Estimates from a network trained on simulations for materials that may not exist (not first-principles results)

ML-r2SCAN+rVV10 and r2SCAN predicts that Cd4 Ga3 In5 S16 in #1 has a hole polaron binding of 64 meV.

ML-DFT (r2SCAN) gives Hf1 K2 N4 U1 in #10 a hole polaron binding of 124 meV.

ML-DFT (r2SCAN) gives tristrontium dinitride (Sr3N2) in #167 a hole polaron binding of 125 meV.

ML-r2SCAN+rVV10 and r2SCAN predicts that Cs1 Pb2 S3 Tl1 in #15 has a hole polaron binding of 42 meV.

ML-r2SCAN+rVV10 and r2SCAN gives Al1 Au1 Ge1 Te4 in #82 a hole polaron binding of 4.0 meV.

ML-r2SCAN+rVV10 and r2SCAN gives Bi2BeO4 in C2/m a hole polaron binding of 166 meV.

ML-DFT (r2SCAN) predicts that Mg1 O6 Sr2 Te1 in #225 has a hole polaron binding of 295 meV.

ML-DFT (r2SCAN) predicts that Hf2 O12 Rb4 Sn2 Zr1 in #36 has a hole polaron binding of 342 meV.

ML-DFT (r2SCAN) gives Ge3 O12 W2 in #60 a hole polaron binding of 394 meV.

ML-DFT (r2SCAN) predicts that Ag1 Ba7 F19 Hg3 S1 in #1 has a hole polaron binding of 357 meV.

ML-r2SCAN+rVV10 and r2SCAN gives Ba1 Ca5 Se6 in #12 a hole polaron binding of 58 meV.

ML-r2SCAN+rVV10 and r2SCAN gives As1 Ca1 P1 Sn1 in #9 a hole polaron binding of 15.3 meV.

ML-DFT (r2SCAN) gives Be1 Mg3 Na1 P3 in #15 a hole polaron binding of 56 meV.

ML-DFT (r2SCAN) predicts that Ruddlesden–Popper NaNdTiO4 in #129 has a hole polaron binding of 385 meV.

ML-DFT (r2SCAN) gives Al2 Be3 Mg1 N6 Si1 in #7 a hole polaron binding of 212 meV.

ML-r2SCAN+rVV10 and r2SCAN gives B1 In1 S4 Sn1 in #4 a hole polaron binding of 59 meV.

ML-r2SCAN+rVV10 and r2SCAN gives MgSnSbP in I212121 a hole polaron binding of 6.6 meV.

ML-r2SCAN+rVV10 and r2SCAN gives Ge1 Se2 Zn1 in #160 a hole polaron binding of 21.5 meV.

ML-r2SCAN+rVV10 and r2SCAN predicts that Ag2 Ga2 S1 Se3 in #5 has a hole polaron binding of 17.1 meV.

ML-r2SCAN+rVV10 and r2SCAN gives Au1 Cs2 S2 in #71 a hole polaron binding of 60 meV.

ML-r2SCAN+rVV10 and r2SCAN gives C2H8N8O6 in P-1 a hole polaron binding of 223 meV.

ML-DFT (r2SCAN) predicts that As1 K3 O4 in #15 has a hole polaron binding of 401 meV.

ML-r2SCAN+rVV10 and r2SCAN predicts that Cu1 La1 Se1 Te1 in #14 has a hole polaron binding of 13.6 meV.

ML-r2SCAN+rVV10 and r2SCAN gives As1 Sb3 Te6 in #166 a hole polaron binding of 3.7 meV.